Neural-network predictions for materials that may not exist:

Zn<sub>5</sub>Ni<sub>13</sub>GePt<sub>9</sub>Rh<sub>4</sub> (P4/mmm), (1 0 4) slab
functional: ML-r2SCAN meta-GGA
E<sub>ads</sub>(H) from r2SCAN: -0.7 eV

InMgCuTe<sub>3</sub> (I-42d), (1 1 0) slab
functional: ML-RPBE
energy of adsorption of CO (GGA-RPBE): -0.5 eV

Sc<sub>15</sub>NiTe<sub>12</sub>Ir<sub>4</sub>Au<sub>3</sub> (Pmm2), (0 1 0) slab
functional: an ML model of the study of adsorption in HSE06+D4 (starting from r2SCAN+rVV10's structures)
ΔE_S* (HSE06+D4): -2.1 eV

GaAu<sub>5</sub>Ag<sub>2</sub> (Pbam), (0 1 0) slab
functional: ML-RPBE
energy of adsorption of OH (GGA-RPBE): 0.5 eV

CuCaP<sub>2</sub> (Cmcm), (1 1 1) slab
functional: an ML model of the study of adsorption in HSE06 (starting from r2SCAN's structures)
energy of adsorption of H<sub>2</sub>O from the Heyd–Scuseria–Ernzerhof (HSE06) functional: -0.6 eV

CuRhHf<sub>4</sub> (Cmmm), (0 1 0) slab
functional: ML-r2SCAN meta-GGA
ΔE<sub>ads</sub>(NH<sub>3</sub>) at the r²SCAN level: -1.1 eV

ZnRuBa<sub>2</sub>N (P4/mmm), (1 0 0) slab
functional: ML-RPBE
DFT-RPBE adsorption energy E<sub>ads</sub> of H: -0.4 eV

Ca4N3 (R-3m), (10-17) surface
functional: ML-r2SCAN meta-GGA
ΔE<sub>ads</sub>(OH) at the r²SCAN level: -1.7 eV

Ba6Si3Sb (P21/m), (20-1) surface
functional: ML-r2SCAN meta-GGA
E<sub>ads</sub>(S) from r2SCAN: -2.9 eV

InCu<sub>6</sub>Ge (Immm), (1 0 0) slab
functional: an ML model of the study of adsorption in HSE06 (starting from r2SCAN's structures)
adsorption energy E<sub>ads</sub> of H at the HSE06 level: -0.3 eV

PdHfH<sub>3</sub> (Cmcm), (0 2 1) slab
functional: an ML model of the study of adsorption in HSE06 (starting from r2SCAN's structures)
energy of adsorption of OH from the Heyd–Scuseria–Ernzerhof (HSE06) functional: -1.0 eV

CdIn<sub>2</sub>Ti (Pmma), (0 0 1) slab
functional: ML-BEEF-vdW, on RPBE's structures
energy of adsorption E<sub>ad</sub> of nitrogen at the BEEF-vdW level: -0.3 eV